Estimates from a network trained on simulations for real and hypothetical materials (not calculations).

| crystal | theory | result |
|---|---|---|
| F-43m VFeSb(110) on Pnma GeSe(001) | ML-r2SCAN+rVV10 with HSE06 band edges | band offset CBM(VFeSb) − CBM(GeSe) 0.0 eV |
| ZnAl₂S₄(111) [Fd3̄m]/RbLaO₂(101̄1) [R3̄m] heterointerface | ML-r2SCAN+rVV10 with HSE06 band edges | band offset CBM(ZnAl₂S₄) − CBM(RbLaO₂) -0.5 eV |